Estimated by a model fitted to DFT

According to estimated HSE06, the N_O-N_i complex in monoclinic HfO2 (remark: shallow levels aren't counted) has a +1/0 charge-state transition energy above the VBM of 2.42 eV.